Formula	Symmetry	Functional	Below-bandgap Fresnel reflectance
ErRbS2	P63/mmc	ML-HSE06	0.12